| formula | symmetry | theory | hole mass [m_0] |
|---|---|---|---|
| Zn3H9B3Br9N3Si3 | R3c | ML-r²SCAN+rVV10 | 2.9 |